Estimates, from a fitted model

Columns: ML-estimated band gap [electronvolts]; ML-estimated thermal conductivity κ [W/(m K)]; ML-estimated relative permittivity; ML-estimated Debye temperature [K]
BaErAgSe3 (C2/m) 2.11, 0.94, 14.1, 209
Sr0.999Er0.001ClI 5.85, 0.83, 8.8, 182
Hf<sub>0.96</sub>Sn<sub>0.04</sub>Na<sub>2</sub>PbS<sub>4</sub> 1.90, 0.94, 36.8, 245
cesium magnesium iodide 4.77, 0.465, 7.3, 111
YAg(RuO<sub>3</sub>)<sub>2</sub> 0.70, 2.62, 17.4, 404
KPrIn<sub>4</sub>GeSe<sub>9</sub> 1.79, 0.56, 15.2, 183
EuNbGe<sub>2</sub>O<sub>8</sub> 3.58, 3.33, 14.0, 419
Ba<sub>0.78</sub>Ca<sub>1.22</sub>ZnMoS<sub>6</sub> 1.97, 0.86, 13.2, 264
BeAg2Si0.8Ge0.2Se4 2.51, 0.466, 9.3, 223
AgIn0.97Sn0.03O2 2.85, 5.3, 9.7, 293
Nb<sub>2</sub>Cu<sub>3</sub>O<sub>6.16</sub>Te<sub>1.84</sub> 1.41, 1.45, 18.3, 279
Li<sub>2</sub>Zr<sub>2</sub>Ge<sub>4</sub>O<sub>13</sub> 5.55, 4.11, 10.6, 485
PrSc<sub>0.51</sub>Fe<sub>0.49</sub>O<sub>3</sub> 2.32, 3.59, 26.9, 483
C<sub>4</sub>SeO<sub>4</sub> 3.19, 3.03, 3.78, 223
In<sub>0.96</sub>Ga<sub>0.04</sub>V<sub>4</sub>Se<sub>8</sub> 0.17, 1.79, 16.5, 266
TaAl<sub>4</sub>CSe<sub>8</sub>S<sub>7</sub> 2.00, 1.29, 7.9, 191